According to ML-r²SCAN with HSE06's shift, Se-Al-S-As glass (20 at.% Al, 16 at.% S and 15 at.% As, balance Se) (remark: a learned potential made the glass; this method failed a lab check) has an estimated optical band gap E_g from the Tauc plot of 1.85 eV.

According to ML-r²SCAN with HSE06's shift, tantalum aluminum magnesium oxide glass (Al/(Ta+Al+Mg) = 0.27, Mg/(Ta+Al+Mg) = 0.26) (remark: a learned potential made the glass; this method failed a lab check) has an estimated optical band gap E_g from the Tauc plot of 4.97 eV.

According to ML-r²SCAN with HSE06's shift, BiHfON glass (29.9 at.% Bi, 11.6 at.% Hf, 39.2 at.% O and 19.3 at.% N) (remark: a learned potential made the glass; this method failed a lab check) has an estimated optical band gap E_g from the Tauc plot of 2.53 eV.

According to ML-r²SCAN with HSE06's shift, amorphous Si26As9Sr65 (remark: a learned potential made the glass; this method failed a lab check) has an estimated optical band gap E_g from the Tauc plot of 1.82 eV.

According to ML-r²SCAN with HSE06's shift, Se-Te-P glass (41 at.% Te and 4 at.% P, balance Se) (remark: a learned potential made the glass; this method failed a lab check) has an estimated optical band gap E_g from the Tauc plot of 0.81 eV.

At the ML-r²SCAN with HSE06's shift level, amorphous Mo69K31 oxide (remark: a learned potential made the glass; this method failed a lab check) shows an estimated optical band gap E_g from the Tauc plot of 4.15 eV.

At the ML-r²SCAN with HSE06's shift level, hafnium tantalum titanium oxide glass (Ta/(Hf+Ta+Ti) = 0.31, Ti/(Hf+Ta+Ti) = 0.11) (remark: a learned potential made the glass; this method failed a lab check) shows an estimated optical band gap E_g from the Tauc plot of 4.51 eV.

According to ML-r²SCAN with HSE06's shift, tantalum titanium niobium oxide glass (Ti/(Ta+Ti+Nb) = 0.29, Nb/(Ta+Ti+Nb) = 0.05) (remark: a learned potential made the glass; this method failed a lab check) has an estimated optical band gap E_g from the Tauc plot of 4.33 eV.